Estimated by a model fitted to DFT

[ML-estimated r²SCAN+rVV10] TaB(010) on CrB₄(100): work of separation = 5.57 J/m²
[ML-estimated r²SCAN+rVV10] NaHoS₂(101̄4) on ZnSnAs₂(110): work of separation = 0.58 J/m²
[ML-estimated r²SCAN+rVV10] Pnnm FeAs2(010) on P-3m1 MgO2H2(0001): work of separation = 0.29 J/m²
[ML-estimated r²SCAN+rVV10] P63mc CdSe(10-10) on I222 Ag2BaSnS4(001): work of separation = 0.47 J/m²
[ML-estimated r²SCAN+rVV10] YPd₃(100) on NbAs(001): work of separation = 4.01 J/m²
[ML-estimated r²SCAN+rVV10] PdHg(101) on Ti₅Te₄(100): work of separation = 0.79 J/m²
[ML-estimated r²SCAN+rVV10] P63/mmc Zr2InN(0001) on I41/amd Sn(100): work of separation = 3.43 J/m²
[ML-estimated r²SCAN+rVV10] NiAs(101̄0) on TmNiSb(110) (remark: this method failed a lab check: work of separation): work of separation = 1.92 J/m²
[ML-estimated r²SCAN+rVV10] Sb₂Te(0001) on ZnTe(110) (remark: this method failed a lab check: work of separation): work of separation = 0.2 J/m²
[ML-estimated r²SCAN+rVV10] Cmce CoGe2(111) on P63/mmc PtSb(10-10): work of separation = 1.43 J/m²
[ML-estimated r²SCAN+rVV10] MoN-terminated MoN(112̄0)–Al₃Sc(111) interface (remark: this method has passed no lab check, and failed one on pairs that react): work of separation = 3.51 J/m²
[ML-estimated r²SCAN+rVV10] TiTc(110) on Pd₂Si(112̄1): work of separation = 4.1 J/m²